Crystal & Space group & Method & Ionization energy [eV] \\
\hline
SrTe$_3$O$_8$ (130) & #84 & ML-r2SCAN+rVV10 & 6.22 \\